Machine-learning estimates, not calculations

{"compound": "P-6m2 LiPd(0001) on Fm-3m CaF2(111)", "method": "estimated r2SCAN+rVV10", "remark": "this method failed a lab check: work of separation", "W_sep [J m-2]": 0.65}
{"compound": "Fm-3m VN(100) grown on P2_1/c ZrO2(11-1)", "method": "estimated r2SCAN+rVV10", "remark": "this method failed a lab check: work of separation", "W_sep [J m-2]": 1.59}
{"compound": "Im-3m Ra(110) grown on Cmm2 V2MoO8(010)", "method": "estimated r2SCAN+rVV10", "remark": "this method failed a lab check: work of separation", "W_sep [J m-2]": 2.86}
{"compound": "I4/mmm ZrAl3(001) on I4/mmm KrF2(101)", "method": "estimated r2SCAN+rVV10", "remark": "this method failed a lab check: work of separation", "W_sep [J m-2]": 5.93}
{"compound": "Pm-3m Ba3SnO(100) grown on P6/mmm HfB2(0001)", "method": "estimated r2SCAN+rVV10", "W_sep [J m-2]": 2.46}
{"compound": "Pm-3m Cu3Au(110) grown on Immm Sr2PdO3(101)", "method": "estimated r2SCAN+rVV10", "remark": "this method failed a lab check: work of separation", "W_sep [J m-2]": 1.56}
{"compound": "Zn(0001) on CaCO3(10−14) (calcite structure)", "method": "estimated r2SCAN+rVV10", "remark": "this method failed a lab check: a work of adhesion's change between two substrates", "W_sep [J m-2]": 0.41}
{"compound": "P-6m2 GaSe(0001) grown on R-3m Al4C3(0001)", "method": "estimated r2SCAN+rVV10", "W_sep [J m-2]": 0.32}
{"compound": "Ce(001)/GaPO4(01−12) stack", "method": "estimated r2SCAN+rVV10", "remark": "this method failed a lab check: a work of adhesion's change between two substrates", "W_sep [J m-2]": 2.29}
{"compound": "Fm-3m Al(110) on Pna21 BiInO3(110)", "method": "estimated r2SCAN+rVV10", "remark": "this method failed a lab check: work of separation", "W_sep [J m-2]": 1.83}
{"compound": "P-6m2 WN(0001) grown on R32 Ni3S2(10-11)", "method": "estimated r2SCAN+rVV10", "W_sep [J m-2]": 3.47}
{"compound": "R-3m SrSn2As2(0001) grown on P-3m1 Ge2Sb2Te5(0001)", "method": "estimated r2SCAN+rVV10", "remark": "this method failed a lab check: work of separation", "W_sep [J m-2]": 0.43}
{"compound": "Pm-3m Ba3SnO(110) on Pm-3m KNiF3(100)", "method": "estimated r2SCAN+rVV10", "remark": "this method failed a lab check: work of separation", "W_sep [J m-2]": 0.75}
{"compound": "Pmc2_1 ScAlN2(010) [wurtzite (10-10)] grown on R-3c GaF3(01-12)", "method": "estimated r2SCAN+rVV10", "W_sep [J m-2]": 1.32}
{"compound": "Fm-3m Co2FeAl(110) grown on Pm-3n Mo3Ge(110)", "method": "estimated r2SCAN+rVV10", "W_sep [J m-2]": 4.68}
{"compound": "Pm-3m BaSnO3(110) on Pa-3 PtAs2(100)", "method": "estimated r2SCAN+rVV10", "W_sep [J m-2]": 1.23}